Estimated by a model fitted to DFT

* orthorhombic Mo<sub>2</sub>C(010)/MAX-phase V<sub>2</sub>GaC(0001): ML-predicted r2SCAN+rVV10 ideal work of separation (W<sub>sep</sub>) 5.2 J m⁻²
* orthorhombic PtSi(011)/face-centered cubic Pd(100): ML-predicted r2SCAN+rVV10 ideal work of separation (W<sub>sep</sub>) 3.9 J m⁻²
* Pnma SrZrO3(001) on Fm-3m NaCl(100): ML-predicted r2SCAN+rVV10 ideal work of separation (W<sub>sep</sub>) 0.5 J m⁻²
* orthorhombic PtGe(001)/tetragonal ZnSnP<sub>2</sub>(100): ML-predicted r2SCAN+rVV10 (remark: this method failed a lab check: work of separation) ideal work of separation (W<sub>sep</sub>) 1.4 J m⁻²
* tetragonal Sn(100)/hexagonal SrPd<sub>5</sub>(11-21): ML-predicted r2SCAN+rVV10 ideal work of separation (W<sub>sep</sub>) 2.7 J m⁻²
* cubic PdCu<sub>3</sub>(110)/trigonal Zr<sub>5</sub>Te<sub>6</sub>(11-20): ML-predicted r2SCAN+rVV10 ideal work of separation (W<sub>sep</sub>) 2.5 J m⁻²
* cubic NdSe(100)/orthorhombic ZrSi(010): ML-predicted r2SCAN+rVV10 ideal work of separation (W<sub>sep</sub>) 1.4 J m⁻²
* NaCl-type InTe(100)/matlockite-type PbBrF(001): ML-predicted r2SCAN+rVV10 (remark: this method failed a lab check: work of separation) ideal work of separation (W<sub>sep</sub>) 0.4 J m⁻²
* monoclinic Ga<sub>2</sub>Se<sub>3</sub>(010)/tetragonal BaTiO<sub>3</sub>(110): ML-predicted r2SCAN+rVV10 ideal work of separation (W<sub>sep</sub>) 1 J m⁻²
* cubic NbO(110)/cubic TaN(100): ML-predicted r2SCAN+rVV10 ideal work of separation (W<sub>sep</sub>) 1.9 J m⁻²
* I4/mcm Ir3Si(001) on P21/m ZrSe3(001): ML-predicted r2SCAN+rVV10 (remark: this method failed a lab check: work of separation) ideal work of separation (W<sub>sep</sub>) 1.7 J m⁻²
* trigonal MgI<sub>2</sub>(0001)/tetragonal Sr<sub>4</sub>P<sub>2</sub>O(101): ML-predicted r2SCAN+rVV10 ideal work of separation (W<sub>sep</sub>) 0.3 J m⁻²
* cubic LaSn<sub>3</sub>(100)/β-CdUO<sub>4</sub>(010): ML-predicted r2SCAN+rVV10 (remark: this method failed a lab check: work of separation) ideal work of separation (W<sub>sep</sub>) 1.5 J m⁻²
* hexagonal Mg(0001)/hexagonal AuSn(0001): ML-predicted r2SCAN+rVV10 ideal work of separation (W<sub>sep</sub>) 2.2 J m⁻²
* cubic ZnTe(111)B/trigonal CaMg<sub>2</sub>As<sub>2</sub>(0001): ML-predicted r2SCAN+rVV10 ideal work of separation (W<sub>sep</sub>) 0.6 J m⁻²
* wurtz-stannite Cu<sub>2</sub>MgSiSe<sub>4</sub>(010)/rhombohedral Th<sub>3</sub>N<sub>4</sub>(0001): ML-predicted r2SCAN+rVV10 ideal work of separation (W<sub>sep</sub>) 1 J m⁻²
* Mo<sub>2</sub>N(101) with a Ga(010) overlayer: ML-predicted r2SCAN+rVV10 (remark: this method has passed no lab check, and failed one on pairs that react) separation work 2.7 J m⁻²
* Pnma Ni2Si(101) on Im-3m Cr(100): ML-predicted r2SCAN+rVV10 ideal work of separation (W<sub>sep</sub>) 3.8 J m⁻²
* trirutile MgSb<sub>2</sub>O<sub>6</sub>(101)/orthorhombic SrCaGe(100): ML-predicted r2SCAN+rVV10 ideal work of separation (W<sub>sep</sub>) 1.8 J m⁻²
* cubic Fe(110)/α-Co<sub>2</sub>Si(001): ML-predicted r2SCAN+rVV10 ideal work of separation (W<sub>sep</sub>) 4.2 J m⁻²
* cubic LaSe(100)/hexagonal Li<sub>3</sub>P(0001): ML-predicted r2SCAN+rVV10 (remark: this method failed a lab check: work of separation) ideal work of separation (W<sub>sep</sub>) 0.5 J m⁻²
* body-centered cubic Li(110)/CsCl-type YAg(100): ML-predicted r2SCAN+rVV10 ideal work of separation (W<sub>sep</sub>) 1.6 J m⁻²
* Fd-3m YRh2(110) on Pm-3m TiRe(110): ML-predicted r2SCAN+rVV10 ideal work of separation (W<sub>sep</sub>) 4.6 J m⁻²
* Cmcm BaPd(010) on Pca21 HfO2(100): ML-predicted r2SCAN+rVV10 (remark: this method failed a lab check: work of separation) ideal work of separation (W<sub>sep</sub>) 0.8 J m⁻²